Estimates, from a fitted model

compound | ML-estimated lattice constant a [Å]
N3 Nd5 (P4/ncc): 4.071
Cl1 F12 P1 (Pa$\bar{3}$): 8.44
B2 Dy1 Si2 (I4/mmm): 3.813
GeF3 (R-3): 7.25
Ce3Al0.6Co29Si3.4B10 (P4/nmm): 10.10
Cu1 F6 Ni2 O6 Te2 (R$\bar{3}$): 5.391
TmAl7Pt3 (R-3c): 8.93
Dy21Mn8Sb7C12 (Fm-3m): 9.90
C$_{0.09}$Ga$_{0.91}$N (P6$_3$mc): 4.219
Al1 B2 Pr1 Rh2 (I4/mmm): 4.830
Sr1.4La0.6CoWO6 (#225): 6.54
As1 Co1 Mg1 (Fm$\bar{3}$m): 5.637
Mg2 Mn3 N1 O8 (Fd$\bar{3}$m): 8.97
Sn2.86N3.19O0.81 (I-43d): 8.44
Ba2 Co1 O1 Se6 Si2 (P$\bar{4}$2$_1$m): 9.88
Co3Rh (P63/mmc): 2.906